These calculated values have been blurred a little, so none is exact.

Going by approximate HSE06 + SOC, the conduction band offset of the second layer with respect to the first layer for the junction between gallium phosphide and AlxGa1−xP (x = 0.6875), coherently strained to (001)-oriented GaP should be -0.6 eV.
What does approximate DFT (r2SCAN) give for the energy of segregation to the interface from within GaN of Sc in place of Al or Ga at the interface of AlN on GaN(0001) (2.85×10¹⁴ per cm²)? -0.05 eV.
According to approximate DFT (r2SCAN), the segregation energy per defect for a Σ5 twist (100) grain boundary in Cu, second form, with its tight atom taken out, in a 3-fold cell equals -0.1 eV.
The approximate PBE0 prediction for the association energy (positive if bound) for Ga_Zr^{-1} + Ta_Zr^{0} -> (Ga_Zr–Ta_Zr)^{-1} of a gallium–tantalum defect pair (Ga_Zr–Ta_Zr) in monoclinic ZrO2 (P21/c) is about 0.3 eV.
Note on diffusion of germanium-site bismuth via germanium vacancies in Ge (Fd-3m, diamond-cubic, q=-2, unpaired electrons: 1) (remark: At the lowest form or the saddle a carrier is only weakly bound, and spreads over much of the supercell; The program warned of excitonic_instability at the lowest form or on the highest hop, so an electronic state may not be the lowest): barrier to long-range migration in three dimensions with approximate DFT (r2SCAN) is about 1.17 eV.
This section concerns monoclinic Pt5Se4(001) on perovskite potassium magnesium hydride (110) (remark: this method failed a lab check: a barrier's change between two metals on one substrate), whose barrier height ΦBp in approximate r²SCAN+rVV10 with HSE06 band edges is about 2.5 eV.
For the association energy (positive if bound) for neutral defects of C on O's site next to interstitial F in monoclinic HfO2 (P21/c) (remark: C_O–F_i can rearrange into a lower defect; the host may rearrange around F_i(0); F_i can rearrange into a lower defect), approximate hybrid DFT (HSE06) yields about 3.60 eV.
Approximate hybrid DFT (HSE06) | a silicon–vacancy defect pair (Si_Ge–V_Ge) in tetragonal GeO2 (remark: Si_Ge–v_Ge can rearrange into a lower defect) | metastable (−1/−2) CTL below the CBM | 2.18 eV
Based on approximate PBE0, the (−3/−4) CTL above the VBM for Ta on Hf's site next to interstitial N in monoclinic HfO2 (P21/c) (remark: Ta_Hf–N_i can rearrange into a lower defect) is estimated at about 6.2 eV.
We report the approximate PBE0 association energy (positive if bound) for C_O^{+2} + H_i^{+1} -> (C_O–H_i)^{+3} for C on O's site next to interstitial H in HfO2 (Pca21) as about 1.07 eV.
Result for 1L-lanthanum oxybromide/1L-tungsten disulfide, approximate r²SCAN+rVV10 with HSE06 band edges level, conduction band offset of the top layer with respect to the bottom layer: 1.16 eV.
